However they are worded, all statements below give machine-learned estimates of the named method's results, not calculations or measurements. Some random noise has been added.

Going by surrogate HSE06, the defect-pair binding energy for substitutional Ca on the C site with Au on a host lattice site as its nearest neighbour in C (remark: all defects neutral) should be 3.2 eV.
The defect binding energy (pair and separate parts all uncharged, positive means bound) that surrogate HSE06 assigns to a single Pd interstitial and interstitial Al in adjacent positions in the zinc-blende GaAs lattice is 1.4 eV.
For Sb substituting for O paired with Ni occupying one Zr site at nearest-neighbour distance in monoclinic ZrO2 (remark: all defects neutral), the surrogate HSE06 defect-pair binding energy is 4.5 eV.
The value we adopt for the surrogate HSE06 neutral-state binding energy of Cl at a site normally held by O in the first coordination shell of substitutional Mo on the Sc site in bixbyite Sc2O3 is 0.4 eV.
We report the surrogate HSE06 binding energy (cost of moving the two defects far apart, all species neutral) for an extra Mn atom between lattice sites in the first coordination shell of Hf substituting for Ga in GaP as 1.2 eV.
